Surrogate-model predictions

Crystal  Functional  Remark  Result
AlP(110) on top of KMgF₃(100)  surrogate r2SCAN+rVV10  -  ideal work of separation (W_sep) 0.61 J m-2
R-3 CaSnO3(01-12) on Pm-3m CsAu(110)  surrogate r2SCAN+rVV10  -  ideal work of separation (W_sep) 0.54 J m-2
Nb₄O₅(100) on top of Cu₃VSe₄(110)  surrogate r2SCAN+rVV10  this method failed a lab check: work of separation  ideal work of separation (W_sep) 1.59 J m-2
TiIr₃(110) on top of TaN(101̄1) [P6̄2m]  surrogate r2SCAN+rVV10  -  ideal work of separation (W_sep) 4 J m-2
Al(111) on top of Li(110)  surrogate r2SCAN+rVV10  -  ideal work of separation (W_sep) 1.43 J m-2
NbIr(101) on top of Nb₂O₅(100)  surrogate r2SCAN+rVV10  this method failed a lab check: work of separation  ideal work of separation (W_sep) 2.51 J m-2
Ta₃B₂(100) on top of NiF₂(110)  surrogate r2SCAN+rVV10  this method failed a lab check: work of separation  ideal work of separation (W_sep) 1.41 J m-2
Ti₃AlN(110) on top of Pt(100)  surrogate r2SCAN+rVV10  -  ideal work of separation (W_sep) 6.84 J m-2
TaP(001) on top of K₂PtCl₆(100)  surrogate r2SCAN+rVV10  this method failed a lab check: work of separation  ideal work of separation (W_sep) 1.99 J m-2
VN(100) on top of triclinic HfZrO₄(110) [baddeleyite (110)]  surrogate r2SCAN+rVV10  this method failed a lab check: work of separation  ideal work of separation (W_sep) 1.52 J m-2
NbTe₄(100) on top of Ba₂NF(011̄2)  surrogate r2SCAN+rVV10  this method failed a lab check: work of separation  ideal work of separation (W_sep) 0.64 J m-2
Hf₂Ge(211) on top of Au(100)  surrogate r2SCAN+rVV10  -  ideal work of separation (W_sep) 3.3 J m-2
Fd-3m YPt2(111) on Pnma BaI2(001)  surrogate r2SCAN+rVV10  this method failed a lab check: work of separation  ideal work of separation (W_sep) 0.9 J m-2
ScGe(111) on top of HfB₁₂(100)  surrogate r2SCAN+rVV10  -  ideal work of separation (W_sep) 2.82 J m-2
YF₃(010) on top of PdS(100)  surrogate r2SCAN+rVV10  -  ideal work of separation (W_sep) 0.32 J m-2
MnPS₃(001) on top of InS(010)  surrogate r2SCAN+rVV10  -  ideal work of separation (W_sep) 0.22 J m-2
Sr(001)/N-terminated tungsten carbide-type TaN(101̄2) interface  surrogate r2SCAN+rVV10  this method has passed no lab check, and failed one on pairs that react  separation work 1.96 J m-2
Ta₅B₆(010) on top of GdNbO₄(110)  surrogate r2SCAN+rVV10  this method failed a lab check: work of separation  ideal work of separation (W_sep) 1.21 J m-2
P21/m TiS3(10-1) on Cc Ga2Se3(010)  surrogate r2SCAN+rVV10  -  ideal work of separation (W_sep) 0.3 J m-2
TiTc(110) on top of Nb₃Pt(110)  surrogate r2SCAN+rVV10  -  ideal work of separation (W_sep) 4.68 J m-2
ScRh₃(100) on top of Pd₄Se(100)  surrogate r2SCAN+rVV10  -  ideal work of separation (W_sep) 4.12 J m-2
MoC(112̄0) on top of hexagonal C(0001)  surrogate r2SCAN+rVV10  -  ideal work of separation (W_sep) 0.73 J m-2
bcc W(110) on top of Ni₃Si(100)  surrogate r2SCAN+rVV10  -  ideal work of separation (W_sep) 5.56 J m-2
P21/c La2SiO5(100) on Cmc21 Sr2Nb2O7(010)  surrogate r2SCAN+rVV10  -  ideal work of separation (W_sep) 0.86 J m-2
PdSe(001) on top of SnF₄(001)  surrogate r2SCAN+rVV10  -  ideal work of separation (W_sep) 0.31 J m-2
CoSi₂(111) on top of TaTe₂(201̄)  surrogate r2SCAN+rVV10  -  ideal work of separation (W_sep) 0.66 J m-2
P6/mmm NbB2(10-11) on P63/mmc Ti2AlN(10-10)  surrogate r2SCAN+rVV10  -  ideal work of separation (W_sep) 1.93 J m-2
TiGe₂(111) on top of FeRh(110)  surrogate r2SCAN+rVV10  -  ideal work of separation (W_sep) 2.8 J m-2
Cu(100) on top of Al(111)  surrogate r2SCAN+rVV10  -  ideal work of separation (W_sep) 3.2 J m-2
HoHg(111) on top of SrCl₂(111)  surrogate r2SCAN+rVV10  this method failed a lab check: work of separation  ideal work of separation (W_sep) 0.74 J m-2
La₂Pd₂O₅(100) on top of Sr₂Sn(100)  surrogate r2SCAN+rVV10  -  ideal work of separation (W_sep) 1.19 J m-2
Ti₃AlN(100) on top of Tl(0001)  surrogate r2SCAN+rVV10  -  ideal work of separation (W_sep) 1.62 J m-2